Estimated by a model fitted to DFT

estimated r²SCAN+rVV10 run on film of hexagonal BN (0001) on PtO2 (100) finished: ideal work of separation = 0.54 J m-2
estimated r²SCAN+rVV10 run on film of Au (110) on Ba4As2O (001) (remark: this method failed a lab check: work of separation) finished: ideal work of separation = 1.75 J m-2
estimated r²SCAN+rVV10 run on P63/mmc Hf(0001) on P63/mcm Zr5Ge3(10-10) finished: ideal work of separation = 3.71 J m-2
estimated r²SCAN+rVV10 run on Cd (0001)/WSi2 (101) interface (remark: this method has passed no lab check, and failed one on pairs that react) finished: ideal work of separation = 1.51 J m-2
estimated r²SCAN+rVV10 run on film of Cu (100) on CaH2 (001) (remark: this method failed a lab check: work of separation) finished: ideal work of separation = 1.28 J m-2
estimated r²SCAN+rVV10 run on film of Zr (10-10) on MoB2 (10-11) finished: ideal work of separation = 5.06 J m-2
estimated r²SCAN+rVV10 run on film of Na (100) on BaBr2 (001) (remark: this method failed a lab check: work of separation) finished: ideal work of separation = 0.34 J m-2
estimated r²SCAN+rVV10 run on film of ZrSe2 (0001) on InGaO3 (0001) finished: ideal work of separation = 0.25 J m-2
estimated r²SCAN+rVV10 run on I4/mcm Ta5Si3(101) on Pm-3m BaNbO3(111) finished: ideal work of separation = 3.1 J m-2
estimated r²SCAN+rVV10 run on film of PrHg (111) on WSi2 (110) finished: ideal work of separation = 2.48 J m-2
estimated r²SCAN+rVV10 run on film of Al (111) on CaIn2P2 (0001) (remark: this method failed a lab check: work of separation) finished: ideal work of separation = 1.55 J m-2
estimated r²SCAN+rVV10 run on film of ScAl3 (110) on Cr3C2 (101) finished: ideal work of separation = 4.07 J m-2
estimated r²SCAN+rVV10 run on film of Sc5Ge3 (10-10) on ThNi2 (10-10) finished: ideal work of separation = 3.75 J m-2
estimated r²SCAN+rVV10 run on film of HfGe2 (001) on WP2 (021) finished: ideal work of separation = 1.71 J m-2
estimated r²SCAN+rVV10 run on film of TaO2 (100) on Hf (0001) finished: ideal work of separation = 3.2 J m-2
estimated r²SCAN+rVV10 run on film of Ga2AsP (001) [zincblende (100)] on GaAs (110) finished: ideal work of separation = 0.93 J m-2